Surrogate-model predictions

surrogate r²SCAN+rVV10 gives W5Si3(110) deposited on Hf2N2S(0001) (remark: this method failed a lab check: work of separation) a work of separation of 2.33 J/m².

surrogate r²SCAN+rVV10 gives P63/mmc Ru(0001) on R-3m MgCN2(01-12) (remark: this method failed a lab check: work of separation) a work of separation of 0.89 J/m².